Crystal & Theory & Electron barrier [eV] \\
\hline
wurtzite-type AlN(11−20) covered by RuAl(110) & ML-r2SCAN+rVV10 with HSE06 band edges & 3.00 \\
X1 oxyorthosilicate-type La2SiO5(−101) covered by Ag(001) & ML-r2SCAN+rVV10 with HSE06 band edges & 2.81 \\
rock salt-type MgO(001) covered by Rh(001) & ML-r2SCAN+rVV10 with HSE06 band edges & 3.75 \\
BaO-terminated cubic perovskite-type BaTiO3(001) covered by Na(110) & ML-r2SCAN+rVV10 with HSE06 band edges & 0.34 \\